formula & symmetry & system & method & remark & electron affinity [eV] \\
\hline
cubic Ba1 H4 Mg1 Ni1(201) surface & P2$_1$3 & from the bulk band edges & ML-HSE06 & - & 1.55 \\
tetragonal Co1 P2(110) surface & I4$_1$/a & from the bulk band edges & ML-r2SCAN & - & 4.93 \\
orthorhombic Ga3 N1 O3(100) surface & Pnma & from the bulk band edges & ML-HSE06 & - & 4.00 \\
trigonal Ba1 Hg1 S2(11$\bar{2}$0) surface & P3m1 & from the bulk band edges & ML-HSE06 & - & 3.35 \\
trigonal O6 Sr1 Te1 Ti1(11$\bar{2}$0) surface & P312 & from the bulk band edges & ML-HSE06 & - & 4.30 \\
rhombohedral Co1 Cr1 O3(10$\bar{1}$4) surface & R$\bar{3}$c & from the bulk band edges & ML-r2SCAN+U & - & 4.68 \\
orthorhombic C1 F7 O3 Sc1 Sr3(221) surface & Cmcm & from the bulk band edges & ML-HSE06 & - & 0.90 \\
ErSc2TePSe10 & R-3 & (0001) surface, from the bulk band edges & ML-HSE06 & 4f levels left out & 4.48 \\